Estimated by a model fitted to DFT

Ti2AlC(0001) (P63/mmc)/RbSmSe2(10-14) (R-3m)
functional: ML-r2SCAN+rVV10
remark: this method failed a lab check: work of separation
work of separation: 1.77 J/m²

Fm-3m TaN(100) on P63/mmc NbSe2(0001)
functional: ML-r2SCAN+rVV10
work of separation: 1.85 J/m²

Au(100) (Fm-3m)/Ba4As2O(101) (I4/mmm)
functional: ML-r2SCAN+rVV10
remark: this method failed a lab check: work of separation
work of separation: 1.28 J/m²

PtCoO2(0001) (R-3m)/CoAl(110) (Pm-3m)
functional: ML-r2SCAN+rVV10
work of separation: 5.78 J/m²

Cr2AlC(0001) (P63/mmc)/Cr3C(001) (Pnma)
functional: ML-r2SCAN+rVV10
work of separation: 6.07 J/m²

NbN(10-10) (P-6m2)/AlSb(110) (F-43m)
functional: ML-r2SCAN+rVV10
remark: this method failed a lab check: work of separation
work of separation: 1.35 J/m²

TiSi2(010) (Cmcm)/In(101) (I4/mmm)
functional: ML-r2SCAN+rVV10
work of separation: 2.01 J/m²

OsAl2(001) (I4/mmm)/BaBr2(100) (Pnma)
functional: ML-r2SCAN+rVV10
work of separation: 0.46 J/m²

I-43d Sc4C3(100) on Fm-3m ScN(100)
functional: ML-r2SCAN+rVV10
work of separation: 1.93 J/m²

WN(10-10) (P-6m2)/CdSe(100) (F-43m)
functional: ML-r2SCAN+rVV10
remark: this method failed a lab check: work of separation
work of separation: 0.43 J/m²

PbI2(0001) (P63mc)/Sc2O2S(0001) (P63/mmc)
functional: ML-r2SCAN+rVV10
work of separation: 0.22 J/m²

CoSi2(111) (Fm-3m)/Si(100) (Fd-3m)
functional: ML-r2SCAN+rVV10
remark: this method failed a lab check: work of separation
work of separation: 2.3 J/m²